{"compound": "LaAuSeS", "space_group": "R3m", "method": "ML-r²SCAN shifted to the HSE06 gap with spin–orbit coupling", "lowest photon energy with direct absorption coefficient α_dir ≥ 10 μm⁻¹ [eV]": 3.05}